# A fitted model's guesses for materials that may not exist (not first-principles results)

ML-r²SCAN with HSE06's shift run on amorphous Hf84Ba16 oxide (remark: a learned potential made the glass; this method failed a lab check) finished: refractive index at 633 nm = 2.01
ML-r²SCAN with HSE06's shift run on amorphous Si61B29Al10 oxynitride with 17% N (remark: a learned potential made the glass; this method failed a lab check) finished: refractive index at 633 nm = 1.56
ML-r²SCAN with HSE06's shift run on amorphous Ta55Nb26Sr19 oxide (remark: a learned potential made the glass; this method failed a lab check) finished: refractive index at 633 nm = 2.04
ML-r²SCAN with HSE06's shift run on Sn0.49Mg0.27Zn0.24Ox glass (remark: a learned potential made the glass; this method failed a lab check) finished: refractive index at 633 nm = 1.98